# Surrogate-model predictions for materials that may not exist

| compound | symmetry | theory | predicted band gap [eV] |
|---|---|---|---|
| Sr2MnNiO6 | I4/m | ML-HSE | 0.0 |